None of the values below was calculated or measured; each is a machine-learned estimate of what the named method would yield. Some random noise has been added.

Based on ML-predicted r2SCAN, the energy of segregation (dopant at the optimal interface site minus dopant in the semiconductor) for the C49-TiSi2 (C49)/Ge(111) interface with the Te_Ge substitutional defect (remark: an idealized interface) is estimated at about -3.0 eV.
Turning to the interface between Pd(111) and wurtzite-type ZnO(11-20) containing O at 0.85 monolayer coverage (remark: not checked against measurements), the ML-predicted r2SCAN relaxed work of separation (impurity left on the energetically preferred surface) amounts to 0.74 J/m2.
The short answer is that the ML-predicted r2SCAN segregation energy per atom (most stable interface position minus a position inside the semiconductor) for one vanadium atom in an interstitial position at the junction of amorphous Y2O3 and Si(001) (remark: an idealized interface; a learned potential made the glass) is -0.6 eV.
The ML-predicted r2SCAN result for the relaxed work of separation of baddeleyite-type ZrO2(-111) coated with Ir(001), with O at an areal density of 6.8 nm^-2 at the boundary (remark: not checked against measurements) is 0.5 J/m².
The ML-predicted r2SCAN functional places the bulk-to-interface segregation energy for the Hf_i defect at an interface site in the Ta2Si (CuAl2 type)/Si(001) stack (remark: an idealized interface) at -2.76 eV.
For a system consisting of the Ni_i defect at the interface between Rh (fcc) and SiGe(001) (remark: an idealized interface), the ML-predicted r2SCAN dopant segregation energy (positive if the dopant prefers the semiconductor interior to every interface site) is -1.0 eV.
With the ML-predicted r2SCAN+rVV10 functional, the relaxed work of separation (impurity left on the energetically preferred surface) for the interface between Zn(0001) and B-ended W2B(001) (CuAl2 structure) containing S at 6.5 atoms per nm² (remark: this method has passed no lab check, and failed one on pairs that react) works out to 0.6 J/m2.
Note that the ML-predicted r2SCAN dopant segregation energy (best interface site relative to the semiconductor interior, negative if the interface is preferred) for a single Pd interstitial at the interface between Zr2Rh and Ge(111) (remark: an idealized interface) is -2.14 eV.
The segregation energy that ML-predicted r2SCAN assigns to the Se-on-Si substitution in the interfacial region of BaGe/Si(111) (remark: an idealized interface) is -2.49 eV.
This section concerns SiGe, ordered as zinc blende (the real alloy is random) with a vacancy left by a missing Si atom sitting right next to Ba substituting for Ge, whose neutral-pair binding energy in ML-predicted HSE06 is 3.4 eV.
[ML-predicted HSE06] The defect-pair binding energy for H substituting for Ge directly beside a single Ta atom replacing Ge in SiGe, ordered as zinc blende (the real alloy is random) (remark: all defects neutral) is about 2.76 eV.
The ML-predicted r2SCAN+rVV10 film-substrate work of separation (including relaxation, with the impurity remaining on the surface where it is more stable) for Cu(001) bonded to Sb2O3(100) (valentinite structure) with 9.8e14 B atoms per square centimetre in between (remark: this method failed a lab check: a work of adhesion's change between two substrates) is 0.6 J/m².
If you need the total vacancy-dopant binding energy for a single ZnBV defect in germanium (remark: all defects neutral), ML-predicted HSE06 gives about 1.21 eV.
With the ML-predicted HSE06 functional, the pair stabilization energy (energy saved by combining two neutral defects into a neutral complex) for the nearest-neighbour configuration of one Be atom in place of a host Ge atom and a single Zn interstitial in SiGe, ordered as zinc blende (the real alloy is random) works out to 1.9 eV.
For the pair dissociation energy (energy needed to split the neutral pair into isolated neutral defects) of the Ru-on-Si substitution in the first coordination shell of one Fe atom in an interstitial position in SiGe (F-43m), ML-predicted HSE06 yields 1.4 eV.
Result for Sr at a site normally held by Ge immediately neighbouring the S interstitial in germanium, ML-predicted HSE06 level, neutral-pair binding energy: 1.70 eV.
